Surrogate-model predictions

When a lutetium atom occupying a hafnium site next to manganese replacing a hafnium atom in monoclinic HfO2 is calculated with surrogate HSE06, the binding energy of the complex formed via Lu_Hf(-1) + Mn_Hf(-2) → Lu_Hf–Mn_Hf(-3) is -0.36 eV.

We ran ML-estimated HSE06 on the Ca_Ga-Cl_i complex in alpha-GaN and found that its Fermi-level-dependent binding energy at the conduction band's bottom is 0.24 eV.

When a nearest-neighbor pair of substitutional sodium on the aluminum sublattice and an iron atom occupying an aluminum site in α-Al2O3 is calculated with ML-predicted HSE06, the binding energy (positive if they attract) (Fermi level at mid-gap) is 0.33 eV.

We ran ML-HSE06 on the Ca_Si-V_Si pair in α-quartz SiO2 and found that its stabilization energy of the pair in Ca_Si(0) + v_Si(0) → Ca_Si–v_Si(0) is 4.19 eV.

When the 1NN complex of the Ta-on-Si substitution with one Sc atom in place of a host Si atom in β-Si3N4 (space group P63/m) is calculated with ML-estimated HSE06, the neutral complex dissociation energy is 4.05 eV.

We ran ML-estimated HSE06 on the nearest-neighbour configuration of Mo substituting for In and Y occupying one In site in bixbyite In2O3 (space group Ia-3) and found that its energy gain upon Mo_In(+3) + Y_In(0) → Mo_In–Y_In(+3) is 0.11 eV.

We ran ML-predicted HSE06 on a nearest-neighbor pair of Sn substituting for Zr and Ga replacing an O atom in baddeleyite (ZrO2) and found that its binding energy associated with Ga_O(-1) + Sn_Zr(0) → Ga_O–Sn_Zr(-1) is 0.96 eV.

When the Mg-on-C substitution and Y at a site normally held by C side by side in diamond is calculated with surrogate HSE06, the neutral binding energy is 6.87 eV.

We ran ML-estimated HSE06 on the Al_Ga-N_O pair in β-Ga2O3 and found that its binding energy (Fermi level at mid-gap) is -0.21 eV.

We ran surrogate HSE06 on Zn substituting for Y as a nearest neighbour of the O interstitial in bixbyite Y2O3 and found that its complex binding energy for total charge +2 is 1 eV.

When the 1NN complex of a single P atom replacing C with Al occupying one C site in 4H-SiC is calculated with ML-HSE06, the binding energy of the +1 complex is 0.14 eV.

When the Mn_Ga-Si_Ga complex in zinc-blende GaAs is calculated with ML-estimated HSE06, the binding energy (Fermi level at the conduction band's bottom) is 0.34 eV.

When a P_O substitution paired with a K_i interstitial in fluorite CeO2 is calculated with ML-HSE06, the charge-neutral pair binding energy is 1.89 eV.

When an interstitial N atom directly beside the Ca-on-La substitution in rhombohedral LaAlO3 is calculated with ML-estimated HSE06, the pair binding energy (Ca_La(-1) + N_i(+3) → Ca_La–N_i(+2)) is 1.34 eV.

We ran ML-HSE06 on the Al_Si-Sc_Si complex in diamond cubic Si and found that its binding energy, neutral complex from neutral partners is 1.22 eV.

We ran surrogate HSE06 on F on O's site next to Si on Hf's site in HfZrO4 (space group Pc) (an ordered alloy) and found that its E_B (neutral) is 0.8 eV.

When Re on Sc's site next to Zr on Sc's site in cubic Sc2O3 (space group Ia-3) is calculated with ML-estimated HSE06, the binding energy (positive if they attract) (between neutral defects) is 0.7 eV.

When the nearest-neighbour configuration of Sr on the Ga sublattice and an interstitial H atom in crystalline InGaZnO4, with Ga and Zn ordered in rows is calculated with estimated HSE06, the charge-conserving binding energy for Sr_Ga(+1) + H_i(+1) → Sr_Ga–H_i(+2) is 0.16 eV.